ML-r2SCAN+rVV10 predicts that amorphous Ta<sub>0.47</sub>Ti<sub>0.24</sub>Ge<sub>0.24</sub>Sr<sub>0.05</sub>O<sub>2.185</sub> (remark: a learned potential made the glass) has a volumetric mass density of 5.89 g/cc.
ML-DFT-r2SCAN predicts that the c-BN (001)–Sn interface has an interfacial energy σ of 4.62 J/m2.
ML-DFT-r2SCAN gives Y<sub>3</sub>Al<sub>2</sub>Ge<sub>2</sub> (space group Immm, No. 71) an intraband plasma frequency of 3.10 eV.
ML-HSE06 with spin–orbit coupling predicts that the interface of Al<sub>0.375</sub>In<sub>0.625</sub>As with Al<sub>0.0625</sub>In<sub>0.9375</sub>P, (001) orientation, at the in-plane lattice constant of GaAs (remark: this method failed a lab check) has a barrier height for electrons going from In<sub>0.625</sub>Al<sub>0.375</sub>As to In<sub>0.9375</sub>Al<sub>0.0625</sub>P of -0.01 eV.
ML-DFT-r2SCAN gives N in Pd at 800 K an intergranular segregation free energy of -0.32 eV.
ML-DFT-r2SCAN predicts that SrB<sub>2</sub>O<sub>4</sub> (space group Pccn, No. 56) has an average LTC at 300 K excluding isotope scattering, from r2SCAN Boltzmann transport calculations of 5.4 W m-1 K-1.
ML-r2SCAN+rVV10 with HSE06 band edges gives In (101) in contact with PbO (001) (litharge structure) an n-type barrier height of 0.74 eV.
an ML model of a dielectric-dependent hybrid with spin–orbit coupling gives the interface of KNbO<sub>3</sub> with LaAlO<sub>3</sub>, (001) orientation, at the in-plane lattice constant of KNb<sub>0.5</sub>Sb<sub>0.5</sub>O<sub>3</sub> (remark: this method failed a lab check) a barrier height for electrons going from KNbO<sub>3</sub> to LaAlO<sub>3</sub> of 2.35 eV.
ML-r2SCAN+U gives MgHf(BO<sub>3</sub>)<sub>2</sub> (space group C2/c, No. 15) a bulk modulus K of 175 GPa.
ML-r2SCAN+rVV10 predicts that Rb<sub>2</sub>La<sub>3</sub>N<sub>3</sub>O<sub>13</sub> (space group P4/mmm, No. 123) has a heat of formation of -1.96 eV atom⁻¹.
ML-HSE06 with spin–orbit coupling predicts that the interface of Mg<sub>0.875</sub>Zn<sub>0.125</sub>S with Si<sub>0.625</sub>Ge<sub>0.25</sub>Sn<sub>0.125</sub>, (110) orientation, at the in-plane lattice constant of Ge (remark: this method failed a lab check) has a barrier height for holes going from Zn<sub>0.125</sub>Mg<sub>0.875</sub>S to Si<sub>0.625</sub>Ge<sub>0.25</sub>Sn<sub>0.125</sub> of -2.39 eV.
ML-r2SCAN with HSE06's shift predicts that amorphous Ta<sub>0.57</sub>Al<sub>0.34</sub>Hf<sub>0.09</sub>O<sub>2.115</sub> (remark: a learned potential made the glass; this method failed a lab check) has an estimated Tauc-plot optical bandgap of 4.84 eV.
ML-HSE06 with spin–orbit coupling gives In0.5625Al0.4375As/Al0.5625Ga0.4375As0.4375Sb0.5625 on InP(001) (remark: this method failed a lab check) a barrier height for electrons going from In<sub>0.5625</sub>Al<sub>0.4375</sub>As to Al<sub>0.5625</sub>Ga<sub>0.4375</sub>As<sub>0.4375</sub>Sb<sub>0.5625</sub> of 0.63 eV.
ML-DFT-r2SCAN gives KF (space group Fm-3m) an effective mass (holes) of 5.6 m_e.
ML-r2SCAN with HSE06 band edges gives an As-for-O substitution (As<sub>O</sub>) in Ca<sub>3</sub>SiO<sub>5</sub> (space group I4/mcm, No. 140) (defect formation energy minimized over growth conditions) (remark: further charges may be stable) a ΔH<sub>f</sub> (E<sub>F</sub> = E<sub>VBM</sub> + E<sub>g</sub>/2) of 3.34 eV.
ML-DFT-r2SCAN gives TiTa3C2 (space group P21/c) a bulk modulus K of 242 GPa.
ML-DFT-HSE06 predicts that BaSrTiGeO<sub>6</sub> (space group F-43m, No. 216) has an estimated band-gap energy of 4.27 eV.
ML-r2SCAN+rVV10 predicts that C10H8Cl4O6Pb (space group C2/c) has an electron effective mass of 4.1 m_e.
ML-DFT-r2SCAN predicts that the (101) surface of YFeSi (space group Pnma) has an electron work function of 2.84 eV.
ML-DFT-r2SCAN gives CaMg<sub>7</sub>Si<sub>4</sub>O<sub>16</sub> (space group P-1, No. 2) an ε<sub>elec</sub> from r2SCAN of 2.80.
ML-r2SCAN with HSE06 band edges gives a Sn-on-Cd antisite (Sn<sub>Cd</sub>) in ordered CdSn<sub>0.5</sub>Si<sub>0.5</sub>As<sub>2</sub> (space group I-4, No. 82) (defect formation energy minimized over growth conditions) (remark: further charges may be stable) a ΔH<sub>f</sub> (E<sub>F</sub> = E<sub>VBM</sub> + E<sub>g</sub>/2) of 0.44 eV.
ML-r2SCAN+U+rVV10 predicts that KRbCo2CuRhCl11 (space group P21212) has an electron effective mass of 12.7 m_e.
ML-RPBE predicts that the ZrRu<sub>2</sub>Si<sub>2</sub>(001) surface (space group I4/mmm, No. 139) has an E<sub>ads</sub>(H) from RPBE of -0.16 eV.
ML-DFT-HSE06 predicts that F on S's site in CdS (space group F-43m) (remark: further charges may be stable) has a (+/0) level relative to the valence band maximum of 2.08 eV.